Rough figures, taken from calculations and perturbed at random.

Note on Sn in a void of the film (site 1, with 2 Ti and 6 Si as neighbours) at a contact of amorphous Ti0.50Si0.50 on Si, sample 8: segregation energy from the bulk with approximate r²SCAN (VASP, relaxed, spin orbit: False) is -0.40 eV.
Checked the approximate DFT (r2SCAN) metastable transition level above valence band (+5/+4) for the V_O-N_O associate in monoclinic zirconium(IV) oxide and got 0.4 eV.
For a Σ3(112) GB in Mo with S segregated to the large-volume substitutional site in a 2-fold supercell, we find the approximate DFT (r2SCAN) segregation energy per defect to be -0.89 eV.
Based on approximate HSE06 with spin–orbit coupling, the hole barrier from the first layer into the second for the Si0.03125Ge0.96875/AlAs0.75Sb0.25 heterojunction, coherently strained to (110)-oriented Ge is estimated at about 0.43 eV.
In the case of crystalline ZrN/a-HfO2, interfacial oxygen 4.5 nm⁻² (remark: a learned potential made the glass), the unrelaxed work of separation from approximate DFT (r2SCAN) is about 4.6 J/m².
The binding energy (positive if they attract) (between neutral defects) for the S_C-As_C associate in diamond (carbon) (remark: As_C–S_C(0) has rearranged away from the named sites; the host may rearrange around As_C–S_C(0)), according to approximate hybrid DFT (HSE06), is about 2.75 eV.
Our approximate DFT (r2SCAN) estimate of the upper bound on the migration barrier (within the (2 0 -1) plane) for Mg migration by the interstitial mechanism in Ga2O3 (C2/m, β-phase, charge +2) is 1.03 eV.
Evaluating the lowest energy found relative to the nearest pair (charge +3, 4.78 Å apart) for the V_O-Ti_In associate in c-diindium trioxide with approximate DFT (r2SCAN) gives about 0.11 eV.
If you need the transition level above valence band (-1/-3) for the V_Y-Ca_Y associate in bixbyite yttrium sesquioxide (remark: the host may rearrange around Ca_Y–v_Y(-1)), approximate hybrid DFT (HSE06) gives about 2.30 eV.
What does approximate DFT (r2SCAN) give for the migration barrier (in all three dimensions) of interstitial Ag (Ag_i) diffusion in zinc-blende indium monophosphide (F-43m, q = +1)? about 0.2 eV.
Turning to HfSSe on MoS2 (remark: this method failed a lab check: barrier for holes), the approximate r²SCAN+rVV10 with HSE06 band edges hole barrier from the lower sheet into the upper amounts to -0.05 eV.
The approximate DFT (r2SCAN) lowest energy found relative to the nearest pair (charge 0, 4.52 Å apart) for the N_Si-Al_Si associate in diamond cubic elemental silicon is about 1.25 eV.
Approximate DFT (r2SCAN) | As solute in Cu at 800 K | segregation energy at the deepest site | -0.58 eV
We report the approximate r²SCAN+rVV10 work of separation for orthorhombic W2C (101) on rhombohedral TlBiS2 (0001) (remark: this method failed a lab check: work of separation) as 1.91 J/m².
In this work, the segregation energy (from the interior of InP) for As- or P-site Te at the In0.5Ga0.5As-on-InP(001) interface (0.72×10¹⁴ per cm²) at the approximate DFT (r2SCAN) level is -0.12 eV.
Based on approximate r²SCAN with HSE06 band edges, the hole barrier for Ir2P on top of 4H-SiC (000-1) (remark: this method failed its lab check) is estimated at about 1.9 eV.
